These calculated values have been blurred a little, so none is exact

monoclinic ZrO2, magnesium on the zirconium site paired with niobium replacing a zirconium atom | approximate HSE06 | binding energy evaluated at the conduction band's bottom: -0.77 eV
polar orthorhombic HfO2, complex of the La_Hf substitutional defect and F substituting for O at nearest-neighbour separation | approximate HSE06 | binding energy of the -2 complex: 0.1 eV
alpha-quartz SiO2 in P3221, substitutional Al on the Si sublattice paired with substitutional Sn on the Si sublattice | approximate HSE06 | energy lowering upon pairing, Al_Si(+1) + Sn_Si(0) → Al_Si–Sn_Si(+1): 0.56 eV
β-Ga2O3 in C2/m, Be at a site normally held by Ga adjacent to substitutional Ge on the Ga site | approximate HSE06 | binding energy evaluated at the host's own trapped hole's level: 0.09 eV
HfZrO4 in Pc, Al on Hf's site next to Ti on Hf's site, an ordered alloy | approximate HSE06 (remark: Al_Hf–Ti_Hf(+1) can rearrange into a lower defect; Al_Hf–Ti_Hf can rearrange into a lower defect; the host may rearrange around Al_Hf–Ti_Hf(+1)) | binding energy (positive if they attract) (Al_Hf(0) + Ti_Hf(+1) → Al_Hf–Ti_Hf(+1)): 0.06 eV
4H-SiC in P63mc, F_i defect paired with a single F interstitial at nearest-neighbour distance | approximate HSE06 (remark: the host may rearrange around F_i–F_i(+2)) | binding energy associated with F_i(+1) + F_i(+1) → F_i–F_i(+2): 1.19 eV
zinc-blende InP, Be in place of one In atom next to a H_i interstitial | approximate HSE06 | binding energy (positive if they attract) (Fermi level at the valence band's top): 0.73 eV